A fitted model's guesses for possibly hypothetical materials (not calculations)

With ML-DFT-r2SCAN, we obtain for Pt9Rh2Au (space group Cmmm) a vibrational free energy (298 K) of -45 meV/atom.
With ML-DFT-r2SCAN, we obtain for KLi₃Pb₂O₄ (space group P3̄) a vibrational free energy (298 K) of 16 meV/atom.
With ML-r2SCAN+rVV10, we obtain for K₃GdBr₆ (space group P2₁/c) a vibrational free energy (298 K) of -74 meV/atom.
Calculations on SrCa₄Zn₇P₈ (space group P2₁) with ML-DFT-r2SCAN yield a vibrational free energy (298 K) of -12 meV/atom.